Machine-learning estimates, not calculations

Formula & Method & Remark & Work of separation [J/m²] \\
\hline
film of orthorhombic LiC(101) on orthorhombic MgSiN₂(100) & ML-estimated r2SCAN+rVV10 & - & 1.37 \\
film of orthorhombic BiInO₃(100) on cubic BAs(110) & ML-estimated r2SCAN+rVV10 & - & 1.83 \\
film of hexagonal MoC(10-10) on cubic TiPtGe(100) & ML-estimated r2SCAN+rVV10 & this method failed a lab check: work of separation & 3.6 \\
film of trigonal Ti₂O(0001) on tetragonal GeO₂(101) & ML-estimated r2SCAN+rVV10 & this method failed a lab check: work of separation & 6.88 \\